Learned estimates of DFT results for materials that may not exist (not simulated directly).

intermetallic SrMg6Al2(10-17) surface (R-3m, No. 166) by ML-r2SCAN+rVV10 => surface energy 0.82 J/m²
a-S49As40Si11 by ML-HSE (remark: a learned potential made the glass) => predicted gap without tail states 2.59 eV
Mn (manganese) (I-43m, No. 217), isolated W impurity by ML-r²SCAN => heat of solution from its element 0.30 eV
cadmium iridium chloride CdIrCl6 (C2, No. 5), (001) slab by ML-r²SCAN => work function 6.76 eV
film of lanthanum nitride (100) (Fm-3m) on zirconia (110) (Fm-3m) by ML-r2SCAN+rVV10 (remark: this method failed a lab check) => work of separation 1.68 J/m²
K0.5Na0.5NbO3/SrZr0.25Hf0.75O3 on Ba0.5Sr0.5TiO3(001) by an ML model of a dielectric-dependent hybrid with spin–orbit coupling (remark: this method failed a lab check) => hole barrier from the first layer into the second 0.44 eV
film of bismuth oxychloride (001) (P4/nmm) on CuScS2 (11-20) (P3m1) by ML-r2SCAN+rVV10 (remark: this method failed a lab check) => work of separation 0.37 J/m²
GaP1−xSbx (x = 0.0625)/AlxGa1−xAs (x = 0.25) heterojunction, strained to Al0.8125Ga0.1875P (001) by ML-HSE06 with spin–orbit coupling (remark: this method failed a lab check) => electron barrier from the first layer into the second -0.04 eV
Cs4KSr2Mn3Cl16 (Cm, No. 8) by ML-HSE => predicted band gap 1.09 eV
cobalt nickel arsenide Co3NiAs2 (P4mm, No. 99), (001) slab by ML-r²SCAN => work function 4.41 eV
silver chromium selenide AgCr2Se4 (Fd-3m, No. 227) by ML-r²SCAN (remark: without LO-TO splitting) => highest zone-center phonon 274 cm⁻¹
SiNOF5 (P1, No. 1) by ML-HSE => predicted band gap 4.78 eV
Al0.25Ga0.75Sb/In0.625Al0.375As0.25P0.75 on GaSb(001) by ML-HSE06 with spin–orbit coupling (remark: this method failed a lab check) => hole barrier from the first layer into the second 0.70 eV
tin (100)/lanthanum oxyorthosilicate (100) (X1 oxyorthosilicate type) interface by ML-r2SCAN+rVV10 with HSE06 band edges => electron barrier 2.58 eV
Ta2Se3Zn (P63/mmc), (20-21) surface by ML-r2SCAN+rVV10 => surface energy 0.94 J/m²
ZrNiCuZn (F-43m) by ML-r²SCAN => predicted band gap 0.00 eV
intermetallic UCo2Ag2(001) surface (I4/mmm, No. 139) by ML-RPBE => adsorption energy of HCOO by RPBE -0.63 eV
titanium nitride (001)/aluminum fluoride (01−12) (rhombohedral trifluoride type) interface by ML-r2SCAN+rVV10 with HSE06 band edges => electron barrier 1.53 eV
a-Al0.86Si0.14O1.12N0.3 by ML-r²SCAN (remark: a learned potential made the glass) => formation energy -2.64 eV/atom
zirconia (001) (P42/nmc)/CZTS (100) (I-4) heterointerface by ML-r2SCAN+rVV10 with HSE06 band edges => valence offset (film less substrate) -3.10 eV
a-Se87Ag13 by ML-r2SCAN+rVV10 (remark: a learned potential made the glass) => formation energy 0.09 eV/atom
a-SiO2-B2O3 (molar ratio 86.4:13.6) by ML-r2SCAN+rVV10 (remark: a learned potential made the glass) => Young's modulus 51.5 GPa
palladium (111)/hafnium oxide (−111) (baddeleyite structure) interface by ML-r2SCAN+rVV10 with HSE06 band edges => electron barrier 2.62 eV